# Machine-learning estimates for real and hypothetical materials

Calculations on YIn3 on AlSb(001) with ML-r2SCAN with HSE06 band edges (remark: this method failed a lab check) yield an electron barrier of 0.64 eV.

Calculations on 6H-SiC(0001̄) with a NiAl overlayer with ML-r2SCAN with HSE06 band edges (remark: this method failed a lab check) yield an electron barrier of 1.27 eV.